All values below are estimates from a machine-learned model of what the named method would give, not calculations or measurements. Some random noise has been added.

Here the work of separation (relaxed separated slabs minus the joined interface, per unit area, with the impurity on its preferred side) for the Co(0001)/Si2N2O(110) (sinoite type) interface after the addition of Mn at a dose of 5.3e14 cm^-2 (remark: not checked against measurements) is given by ML-estimated r2SCAN as about 2.28 J m⁻².
Checked the ML-estimated HSE06 overall binding energy for a vacancy decorated with three Sb and one P on adjacent substitutional sites in diamond cubic Si (Fd-3m) (remark: all defects neutral) and got 6.49 eV.
The predicted relaxed adhesion energy (work per area to split the interface, minimized over which surface keeps the impurity) for Rh(111) deposited over 1.0e15 atoms/cm² of S on LiF(001) (rock salt type) (remark: not checked against measurements), using ML-estimated r2SCAN, is 0.05 J m⁻².
The ML-estimated HSE06 data give the binding energy (positive if they attract) (between neutral defects) for a defect pair of the hafnium interstitial and the tungsten interstitial in antiferrodistortive strontium titanium oxide as about 0.6 eV.
Next is a Cr–Na defect pair (Cr(Hf)–Naᵢ) in m-HfO₂, where ML-estimated HSE06 puts the binding energy of the complex (neutral pair from neutral constituents, positive means attraction) at about 4.77 eV.
For a single Sn atom replacing Si at the buried interface of Mo2B-covered Si(001) (remark: an idealized interface), the energy of segregation (dopant at the optimal interface site minus dopant in the semiconductor) at the ML-estimated r2SCAN level of theory is -0.57 eV.
With the ML-estimated HSE06 functional, the E$_{bind}$ (neutral pair from neutral constituents, energy released on pairing) for Ru on Si's site next to interstitial Au in diamond cubic Si (Fd-3m) works out to 1.8 eV.
Note on a pair made of an interstitial Co atom and an interstitial Ru atom (Co(i)–Ru(i)) in tetragonal SrTiO3: pairing energy (energy released on pairing) for neutral pair from neutral constituents with ML-estimated HSE06 is about 0.6 eV.
Question: For Bi(0001) on B-terminated W2B(001) (CuAl2 type) with 8.1 P atoms per square nanometre trapped beneath the film (remark: not checked against measurements), what is the work of separation (relaxed, with the impurity staying on whichever surface gives the lower energy) in ML-estimated r2SCAN? Answer: 0.3 J m⁻².
If you need the film-substrate work of separation (including relaxation, with the impurity remaining on the surface where it is more stable) for RuAl(110) on NbB(111) (CrB type) with Ti at a dose of 8.1e14 cm^-2 where the two meet (remark: not checked against measurements), ML-estimated r2SCAN gives 3.5 J m⁻².
For substitutional titanium on the yttrium site complexed with an oxygen interstitial (Ti_Y–O_i) in C-type yttria, we find the ML-estimated HSE06 complex binding energy (neutral pair from neutral constituents, positive means attraction) to be 4.5 eV.
Estimated pairing energy (isolated neutral defects minus neutral pair, positive if bound) for the nearest-neighbour configuration of a single As atom replacing Se and the H adatom in 1L-WSe2 (ML-estimated HSE06): 2.04 eV.
The ML-estimated HSE06 data give the pairing energy (positive if bound) for neutral pair from neutral constituents for a complex of vanadium at a substitutional site and copper at an interstitial site in Ge as 1.2 eV.
For the vacancy-dopant cluster Se2V in germanium (Ge) after capturing interstitial Ag, we find the ML-estimated HSE06 interstitial trapping energy (energy before capture minus energy after, neutral charge states throughout) to be about 2.9 eV.
For the Bi(0001)-on-TaN(10-10) (tungsten carbide structure) interface carrying an amount of Cl equivalent to 2.17 ML (remark: this method has passed no lab check, and failed one on pairs that react), we find the ML-estimated r²SCAN+rVV10 work of separation (relaxed, with the impurity staying on whichever surface gives the lower energy) to be about 1.5 J m⁻².
In the ML-estimated r2SCAN description of Pb(111) deposited over 4.8e14 atoms/cm² of H on NbB(010) (CrB type) (remark: not checked against measurements), the relaxed work of adhesion is about 1.6 J m⁻².
